# Neural-network predictions (not calculations)

With ML-r²SCAN+rVV10, we obtain for amorphous HfSiZrON (16.9 at.% Hf, 11.1 at.% Si, 7.9 at.% Zr, 48.7 at.% O and 15.4 at.% N) (remark: a learned potential made the glass) a density of 6.70 g cm⁻³.
With ML-r²SCAN+rVV10, we obtain for amorphous tantalum zinc oxide (Zn/(Ta+Zn) = 0.19) (remark: a learned potential made the glass) a density of 7.45 g cm⁻³.
With ML-r²SCAN+rVV10, we obtain for amorphous boron hafnium oxide (Hf/(B+Hf) = 0.36) (remark: a learned potential made the glass) a density of 5.05 g cm⁻³.
Calculations on amorphous Ge–As–Te–Se (7 at.% Ge, 18 at.% As, 34 at.% Te and 41 at.% Se) with ML-r²SCAN+rVV10 (remark: a learned potential made the glass) yield a density of 4.88 g cm⁻³.
With ML-r²SCAN+rVV10, we obtain for amorphous Si42Ta39Hf19 oxide (remark: a learned potential made the glass) a density of 5.50 g cm⁻³.
With ML-r²SCAN+rVV10, we obtain for amorphous Al83La17 oxynitride with 20% N (remark: a learned potential made the glass) a density of 3.87 g cm⁻³.
Calculations on amorphous tungsten hafnium oxide (Hf/(W+Hf) = 0.3) with ML-r²SCAN+rVV10 (remark: a learned potential made the glass) yield a density of 6.09 g cm⁻³.
With ML-DFT-r2SCAN, we obtain for Cu–Mo–P glass (83 at.% Cu, 5 at.% Mo and 12 at.% P) (remark: a learned potential made the glass) a density of 8.33 g cm⁻³.
With ML-r²SCAN+rVV10, we obtain for amorphous Ti11Si37Te52 (remark: a learned potential made the glass) a density of 4.27 g cm⁻³.
With ML-r²SCAN+rVV10, we obtain for amorphous Si83Ge10Pd7 oxide (remark: a learned potential made the glass) a density of 2.55 g cm⁻³.
With ML-r²SCAN+rVV10, we obtain for amorphous Ge–Si–Te–Se (26 at.% Ge, 24 at.% Si, 29 at.% Te and 21 at.% Se) (remark: a learned potential made the glass) a density of 4.43 g cm⁻³.
With ML-r²SCAN+rVV10, we obtain for amorphous hafnium silicon tantalum oxide (Si/(Hf+Si+Ta) = 0.22, Ta/(Hf+Si+Ta) = 0.12) (remark: a learned potential made the glass) a density of 7.60 g cm⁻³.
With ML-r²SCAN+rVV10, we obtain for amorphous zinc aluminum silicon oxide (Al/(Zn+Al+Si) = 0.16, Si/(Zn+Al+Si) = 0.05) (remark: a learned potential made the glass) a density of 4.87 g cm⁻³.
With ML-DFT-r2SCAN, we obtain for amorphous Cu82Zr11Ni7 (remark: a learned potential made the glass) a density of 8.61 g cm⁻³.
With ML-r²SCAN+rVV10, we obtain for amorphous Zr–Ge–As (43 at.% Zr, 32 at.% Ge and 25 at.% As) (remark: a learned potential made the glass) a density of 6.31 g cm⁻³.
Calculations on amorphous Li26P24As9Se41 with ML-r²SCAN+rVV10 (remark: a learned potential made the glass) yield a density of 3.85 g cm⁻³.
Calculations on amorphous zirconium magnesium silicon calcium oxide (Mg/(Zr+Mg+Si+Ca) = 0.35, Si/(Zr+Mg+Si+Ca) = 0.1, Ca/(Zr+Mg+Si+Ca) = 0.09) with ML-r²SCAN+rVV10 (remark: a learned potential made the glass) yield a density of 4.26 g cm⁻³.
Calculations on amorphous titanium lanthanum oxide (La/(Ti+La) = 0.38) with ML-r²SCAN+rVV10 (remark: a learned potential made the glass) yield a density of 4.99 g cm⁻³.
Calculations on amorphous tantalum germanium oxide (Ge/(Ta+Ge) = 0.02) with ML-r²SCAN+rVV10 (remark: a learned potential made the glass) yield a density of 7.42 g cm⁻³.
Calculations on amorphous Si47Ni31Ti17Bi5 oxide with ML-r²SCAN+rVV10 (remark: a learned potential made the glass) yield a density of 3.52 g cm⁻³.
With ML-DFT-r2SCAN, we obtain for Fe–Sc–Co glass (62 at.% Fe, 23 at.% Sc and 15 at.% Co) (remark: a learned potential made the glass) a density of 6.31 g cm⁻³.
Calculations on amorphous zinc indium tantalum tungsten oxide (In/(Zn+In+Ta+W) = 0.22, Ta/(Zn+In+Ta+W) = 0.22, W/(Zn+In+Ta+W) = 0.06) with ML-r²SCAN+rVV10 (remark: a learned potential made the glass) yield a density of 6.84 g cm⁻³.
Calculations on amorphous tellurium zinc gallium aluminum oxide (Zn/(Te+Zn+Ga+Al) = 0.18, Ga/(Te+Zn+Ga+Al) = 0.13, Al/(Te+Zn+Ga+Al) = 0.12) with ML-r²SCAN+rVV10 (remark: a learned potential made the glass) yield a density of 5.22 g cm⁻³.
Calculations on amorphous S85Al15 oxynitride with 9% N with ML-r²SCAN+rVV10 (remark: a learned potential made the glass) yield a density of 2.84 g cm⁻³.